Estimates from a network trained on simulations for materials that may not exist.

ML-r²SCAN gives a (103)-oriented YAgZrS4 surface in Imma a surface energy of 0.61 J/m2.

ML-r2SCAN+rVV10 gives amorphous strontium zirconium hafnium oxynitride (Sr0.45Zr0.28Hf0.27O0.759N0.527) (remark: a learned potential made the glass) a density of 5.96 g/cm³.

ML-r2SCAN+rVV10 predicts that a (103)-oriented Ag2HgGeS4 surface in I-42m has a surface energy of 0.51 J/m2.

ML-r2SCAN+rVV10 predicts that Zn4As7PF48 in Fdd2 has a mean electron mass of 1.09 m_e.

ML-r2SCAN+rVV10 gives amorphous C77H23 at 2.301 g/cm³ (remark: a learned potential made the glass) a Young's modulus of 287 GPa.

ML-HSEsol predicts that YAc3Si3 in R3c has an estimated band gap of 0.06 eV.

ML-r2SCAN+rVV10 predicts that amorphous zirconium silicon oxide (Si/(Zr+Si) = 0.16) (remark: a learned potential made the glass) has a Young's modulus of 127 GPa.

ML-r2SCAN+U gives Ca2ScO4 in Immm an energy of formation of -3.10 eV/atom.

ML-r²SCAN gives Hf2V3Ga in R-3m an energy of formation of -0.18 eV/atom.

ML-r2SCAN+rVV10 gives a (100)-oriented InGeSe surface in C2/m an ionization energy of 5.20 eV.

ML-RPBE predicts that a (001)-oriented V6EuTe2 surface in I4mm has an adsorption energy of Cl by RPBE of -1.70 eV.

ML-r²SCAN gives dinickel germanide/Ga2AsSb(001) an interface energy of 0.88 J/m².